Machine-learning estimates, not calculations

I41/amd Sn(110)/Cmcm YGe(111) interface by ML-predicted r2SCAN+rVV10 => ideal work of separation 1.36 J m-2
P-3m1 Ta2C(01-11)/F-43m AlP(110) interface by ML-predicted r2SCAN+rVV10 (remark: this method failed a lab check: work of separation) => ideal work of separation 2.25 J m-2
P21 HfZrO4(001) [ferroelectric hafnia (100)]/Fddd SrN6(011) interface by ML-predicted r2SCAN+rVV10 => ideal work of separation 0.72 J m-2
TiN(001)/In2O3(01−12) (corundum structure) stack by ML-predicted r2SCAN+rVV10 (remark: this method failed a lab check: a work of adhesion's change between two substrates) => ideal work of separation 2.18 J m-2
P42/mnm IrO2(101)/Pm-3m HfRu(111) interface by ML-predicted r2SCAN+rVV10 => ideal work of separation 4.07 J m-2
I-4 Cu2ZnGeTe4(100) on F-43m InP(100) by ML-predicted r2SCAN+rVV10 => ideal work of separation 1.81 J m-2
P63/mmc Tc(10-10)/F-43m CdS(110) interface by ML-predicted r2SCAN+rVV10 (remark: this method failed a lab check: work of separation) => ideal work of separation 2.01 J m-2
Pm-3m NiAl(111)/P4/nmm InBi(001) interface by ML-predicted r2SCAN+rVV10 => ideal work of separation 2.14 J m-2
Fm-3m Ir(111)/P6/mmm TaB2(10-12) interface by ML-predicted r2SCAN+rVV10 => ideal work of separation 4.62 J m-2
Cmcm YSi(001)/P-31m BaSb2O6(10-12) interface by ML-predicted r2SCAN+rVV10 (remark: this method failed a lab check: work of separation) => ideal work of separation 2.33 J m-2
P-6m2 MoC(10-10)/P63/mmc SrCuAs(10-12) interface by ML-predicted r2SCAN+rVV10 (remark: this method failed a lab check: work of separation) => ideal work of separation 2.26 J m-2
Al3Sc(111) on Y2Si2O7(110) (thortveitite structure) by ML-predicted r2SCAN+rVV10 (remark: this method failed a lab check: a work of adhesion's change between two substrates) => ideal work of separation 1.12 J m-2
P21/m TaSe3(10-2) on Pnma Sr3SiO(001) by ML-predicted r2SCAN+rVV10 (remark: this method failed a lab check: work of separation) => ideal work of separation 1.43 J m-2
Fm-3m TbAs(100)/Fm-3m SrO(100) interface by ML-predicted r2SCAN+rVV10 (remark: this method failed a lab check: work of separation) => ideal work of separation 0.63 J m-2
I4/m Hf5Te4(100)/Im-3m Na(111) interface by ML-predicted r2SCAN+rVV10 => ideal work of separation 0.48 J m-2
Pmmn Cu3Sn(001) on I4/mcm Mo2B(001) by ML-predicted r2SCAN+rVV10 => ideal work of separation 3.3 J m-2
P4/nmm InBi(001) on I41/amd Mo2N(101) by ML-predicted r2SCAN+rVV10 => ideal work of separation 2.2 J m-2
Pb(111)/KTaO3(110) (cubic perovskite type) stack by ML-predicted r2SCAN+rVV10 (remark: this method failed a lab check: a work of adhesion's change between two substrates) => ideal work of separation 0.44 J m-2
Pm-3m K3AuO(100)/P3121 GeO2(10-11) interface by ML-predicted r2SCAN+rVV10 => ideal work of separation 1.15 J m-2
P63/mmc La(0001)/P63/mmc CrSb(10-10) interface by ML-predicted r2SCAN+rVV10 => ideal work of separation 2.3 J m-2
I4/mmm NbPd3(001) on Cmcm YSi(111) by ML-predicted r2SCAN+rVV10 => ideal work of separation 3.36 J m-2
Ti(0001)/PbF2(111) (fluorite type) stack by ML-predicted r2SCAN+rVV10 (remark: this method failed a lab check: a work of adhesion's change between two substrates) => ideal work of separation 2.21 J m-2
P6/mmm ScB2(0001)/P6/mmm MgB2(10-11) interface by ML-predicted r2SCAN+rVV10 => ideal work of separation 3.68 J m-2
P63/mcm Y5Ge3(10-10)/Pnma ThS2(100) interface by ML-predicted r2SCAN+rVV10 (remark: this method failed a lab check: work of separation) => ideal work of separation 2.17 J m-2